Estimates, from a fitted model

# ML-estimated formation enthalpy [eV atom⁻¹]
Cu<sub>2</sub>SbHS<sub>5</sub> (P2<sub>1</sub>/c, monoclinic) | -0.23
Pnma CaPbO3 | -1.98
Cs2SnF6 | -2.98
NaDyH<sub>2</sub>CO<sub>5</sub> | -2.16
C2/m CrZnTe4 | -0.31
TbTeBr | -1.82
SrCoSiF | -1.82
Cr<sub>0.25</sub>B<sub>0.75</sub>O<sub>2</sub> | -2.15
Ce2FeAs3 | -1.16
P4/nmm KBrO | -1.21
SbI<sub>2</sub> | -0.23
Cs<sub>2</sub>Ta<sub>3</sub>Bi<sub>4</sub>N<sub>3</sub>O<sub>10</sub> | -1.77
Mg<sub>0.736</sub>Co<sub>0.184</sub>Ga<sub>2</sub>O<sub>4</sub> | -2.42
SnMoO<sub>4</sub> | -1.94
Nb<sub>5</sub>Si<sub>4</sub> | -0.69
Gd3InO6 | -3.33
Hf2C3 | -0.67
HoCd<sub>3</sub> | -0.33
KCuBr<sub>3</sub> | -1.12
V<sub>0.9118</sub>Nb<sub>0.0582</sub>Sb<sub>2</sub> | -0.18
P-3c1 Na2SnGe3O9 | -2.02
Hf<sub>0.41</sub>Nb<sub>0.59</sub> (Im-3m, cubic) | -0.06
Cs<sub>2</sub>PS<sub>3</sub> | -1.19
Rb<sub>3</sub>Ag<sub>3</sub>Mo<sub>2</sub>Cl<sub>6</sub>O<sub>6</sub> | -1.59